Task: estimate the ML-r2SCAN result for a dilute Mg dopant in Cu [P6_3/mmc].
Answer: solution energy relative to the elemental solute 0.03 eV

Q: What does ML-r2SCAN+rVV10 give for a dilute Ge dopant in P [Cmce]?
A: The solution energy relative to the elemental solute is 0.67 eV.

Task: estimate the ML-r2SCAN result for a dilute Ta dopant in Co [Fm-3m].
Answer: solution energy relative to the elemental solute -0.28 eV

Task: estimate the ML-r2SCAN+rVV10 result for a dilute Ga dopant in Sb [R-3m].
Answer: solution energy relative to the elemental solute 0.24 eV

Task: estimate the ML-r2SCAN result for a dilute W solute in Ru [P63/mmc].
Answer: solution energy relative to the elemental solute -0.19 eV

Task: estimate the ML-r2SCAN result for a dilute Zn dopant in Sn [I4_1/amd].
Answer: solution energy relative to the elemental solute 0.35 eV

Task: estimate the ML-r2SCAN+rVV10 result for a dilute Ni dopant in C [P6_3/mmc].
Answer: solution energy relative to the elemental solute 5.54 eV

Task: estimate the ML-r2SCAN result for a dilute Sn dopant in 3C-Ag.
Answer: solution energy relative to the elemental solute 0.04 eV